Estimated by a model fitted to DFT

ML-predicted r2SCAN+rVV10 predicts that P63/mcm Zr5Ge3(0001) on Cmcm ZrTe5(010) has an interface separation energy of 2.05 J m-2.